Machine-learning estimates, not calculations

Crystal & Functional & Work of separation [J/m²] \\
\hline
YAg(111)/ZrGe(010) & ML-estimated r2SCAN+rVV10 & 2.32 \\
Te(10-10)/ZrSiO4(100) & ML-estimated r2SCAN+rVV10 & 0.33 \\